compound; symmetry; method; bulk modulus [GPa]
HfCrRuSn; F-43m; ML-DFT (r2SCAN); 157